ML-HSE06 predicts that the (100) face of monoclinic K$_2$Te$_2$O$_5$ (C2/c) (from the bulk band edges) has an ionization energy of 5.47 eV.

ML-HSE06 on a learned potential's paths gives gallium vacancy hopping in cubic Ga$_4$GeS$_4$ (Pa-3) (ion charge: 1, path: the easiest) a migration energy of 1.28 eV.

ML-r2SCAN predicts that trigonal Zn$_2$Cu$_2$NiGe$_2$Pd$_{17}$ (P3m1) has an E$_f$ of -0.23 eV per atom.

ML-r2SCAN+U+rVV10 predicts that triclinic CaMoPbBr$_9$ (P-1) has a hole eff. mass of 2.73 mₑ.

ML-r2SCAN predicts that monoclinic Zn$_2$InVO$_6$ (C2/c) has a bulk modulus B of 122 GPa.

an ML model of the study of a defect (r2SCAN, against HSE06's band edges) gives the point defect Be$_{\mathrm{i}}$ in monoclinic RbTlTeSe$_4$ (Cm) (remark: further charges may be stable) a defect formation energy at mid-gap under the most favorable growth conditions of 1.57 eV.

ML-r2SCAN, quasi-harmonic to first order predicts that monoclinic Mn$_2$AsO$_5$ (C2/c) has an average linear CTE at 300 K (r2SCAN) of 6.8 ppm/K.

ML-r2SCAN gives hexagonal SrTm$_2$S$_4$ (P-6) an E$_f$ of -2.45 eV per atom.

ML-r2SCAN with HSE06 band edges gives the point defect Al$_{\mathrm{Si}}$ in tetragonal BeZnSi$_2$P$_4$ (I-4) (under the most favorable growth conditions for the defect) (remark: further charges may be stable) a defect formation energy at mid-gap of 0.24 eV.

ML-HSE06+SOC gives the InGaSb (In content 25%)/AlGaSb (Al content 12.5%) interface (substrate: In$_{0.5}$Ga$_{0.5}$As(110)) (remark: this method failed a lab check) an electron barrier from In$_{0.25}$Ga$_{0.75}$Sb into Al$_{0.125}$Ga$_{0.875}$Sb of 0.20 eV.

ML-r2SCAN+rVV10 with HSE06 band edges gives the cubic ThN(100)/monoclinic InTaO$_4$(010) contact (remark: this method failed a lab check) an E$_c$ − E$_F$ at the interface of 0.96 eV.

ML-r2SCAN+rVV10 with HSE06 band edges gives a Cu$_3$Au(111) contact to single-layer arsenene (remark: this method failed a lab check) an E$_c$ − E$_F$ at the interface of 0.66 eV.

ML-r2SCAN gives Bi7InTi16O44 (P1) a CBM effective mass of 3.1 mₑ.

ML-GW (G0W0 from r2SCAN) gives Ag2BeSnSe4 (I-4) a predicted E$_g$ of 1.50 eV.

ML-r2SCAN gives hexagonal Zr$_3$Ni$_2$In$_3$ (P-62m) a plasma frequency of 3.14 eV.

ML-r2SCAN with HSE06 band edges predicts that NiGa on Si(111) (remark: this method failed a lab check) has an E$_c$ − E$_F$ at the interface of 0.56 eV.